Estimated by a model fitted to DFT

* rutile GeO2, Ta on Ge's site next to interstitial Cl: ML-predicted HSE06 (remark: shallow levels aren't counted) thermodynamic +2/0 level above the valence band 2.54 eV
* hexagonal La2O3, Ca_La-Li_i pair: ML-predicted HSE06 binding energy with the Fermi level at the conduction band's bottom 0.07 eV
* wurtzite ZnO (P63mc), Li_i-Zn_i complex: surrogate HSE06 neutral-state association energy -0.32 eV
* HfZrO4 (Pc), complex of Al replacing a Zr atom and W replacing a Hf atom, an ordered alloy: ML-estimated HSE06 E_B (neutral) 2.8 eV
* beta-Ga2O3 (C2/m), calcium in place of one gallium atom paired with interstitial copper: estimated HSE06 energy released by the reaction Ca_Ga(-1) + Cu_i(+2) → Ca_Ga–Cu_i(+1) 1 eV
* wurtzite AlN, substitutional Sn on the Al site and one La atom in place of a host Al atom on neighbouring sites: surrogate HSE06 energy gain upon La_Al(+1) + Sn_Al(+1) → La_Al–Sn_Al(+2) -0.3 eV
* germanium, nearest-neighbor pair of an extra, interstitial Na atom and a S_Ge substitution: ML-predicted HSE06 neutral complex dissociation energy 0.65 eV
* GaN, diffusing Cr interstitials, q = +1, wurtzite: ML-predicted r2SCAN migration enthalpy 1.37 eV
* BN (F-43m), B-site Na with an adjacent B vacancy, q = -5, zinc-blende: ML-predicted r2SCAN activation energy for migration 3.46 eV
* wurtzite BeO, Se interstitial carrying total charge +2: ML-estimated HSE06 long-range migration barrier 2.16 eV
* SiO2 (P3221), +2 state of the interstitial Ag atom, α-quartz: estimated r2SCAN migration barrier 0.17 eV
* c-In2O3, extra Na atom between lattice sites as a nearest neighbour of an extra Mn atom between lattice sites: surrogate HSE06 binding energy (positive if they attract) (Fermi level at the host's own trapped hole's level) -1.48 eV
* m-HfO2, sulfur on the oxygen site paired with a potassium interstitial: surrogate HSE06 binding energy of the pair in charge state +5 -0.52 eV
* β-Si3N4, B at a Si site paired with a Ba atom occupying a Si site: surrogate HSE06 (remark: shallow levels aren't counted) transition level above valence band (0/-1) 1.31 eV
* monoclinic ZrO2 (P21/c), one Ni atom in an interstitial position paired with the Sr_Zr substitutional defect at nearest-neighbour distance: surrogate HSE06 binding energy of the pair in charge state -2 0.43 eV
* hafnon, HfSiO4, complex of strontium substituting for silicon and tantalum at a hafnium site: ML-estimated HSE06 (remark: shallow levels aren't counted) transition level for 0/-1 relative to the VBM 1.92 eV
* zinc-blende GaP, Sc_Ga-Zn_Ga pair: estimated HSE06 binding energy (positive if they attract) (Fermi level at the conduction band's bottom) 0.02 eV
* diamond, C_i-Li_i complex: estimated HSE06 equilibrium binding energy at the conduction band's bottom 5.09 eV
* zinc-blende InP, Ga on P's site next to interstitial K: surrogate HSE06 pair binding energy for a Fermi level at the valence band's top -0.21 eV
* MgO (Fm-3m), Na on Mg's site next to interstitial C: estimated HSE06 (remark: shallow levels aren't counted) ε(-2/-3) above the valence band maximum 5.83 eV
* rhombohedral LaAlO3 (R-3c), first-neighbour pair formed by As occupying one O site and Re substituting for La: ML-HSE06 fixed-charge binding energy for As_O(-1) + Re_La(-2) → As_O–Re_La(-3) 1.1 eV
* alpha-CaF2, complex of gallium at a calcium site and yttrium substituting for calcium: estimated HSE06 binding energy for Ga_Ca(+1) + Y_Ca(+1) → Ga_Ca–Y_Ca(+2) -0.18 eV
* sapphire (Al2O3), Al on O's site next to Sn on Al's site: ML-estimated HSE06 binding energy of the complex formed via Al_O(-1) + Sn_Al(+1) → Al_O–Sn_Al(0) 2.35 eV
* zinc-blende GaAs, magnesium at a gallium site beside carbon at an arsenic site: ML-HSE06 binding energy, neutral complex from neutral partners -0.15 eV
* c-Si, nearest-neighbour configuration of one Ba atom in place of a host Si atom and a single Te atom replacing Si: estimated HSE06 binding energy (positive if they attract) (Ba_Si(-1) + Te_Si(+1) → Ba_Si–Te_Si(0)) 2.07 eV
* LiTaO3, interstitial Zr, q = +4, rhombohedral: ML-r2SCAN activation energy for migration 3.6 eV
* InGaZnO4 (P2/m), Y on In's site next to a vacancy of O, an ordered alloy: surrogate HSE06 neutral complex dissociation energy -0.2 eV
* rutile TiO2, complex of beryllium replacing a titanium atom and zinc in place of one titanium atom: surrogate HSE06 (remark: shallow levels aren't counted) energy of the -2/-4 transition below the conduction band bottom 2.42 eV
* B3 AlAs, Mg occupying one Al site in the first coordination shell of the Ni interstitial: ML-HSE06 binding energy for Mg_Al(-1) + Ni_i(+1) → Mg_Al–Ni_i(0) 0.63 eV
* 3C-SiC, P in place of one Si atom next to a Co atom at an interstitial site: ML-HSE06 binding energy of the complex formed via P_Si(+1) + Co_i(+1) + 2 e⁻ → P_Si–Co_i(0) -0.41 eV
* molybdenite (MoS2) (P63/mmc), Ca on Mo's site next to interstitial Co: ML-predicted HSE06 pair binding energy at total charge -1 1.12 eV
* Sc2O3, mobile interstitial Pd in charge state 0, bixbyite: estimated r2SCAN migration barrier 0.99 eV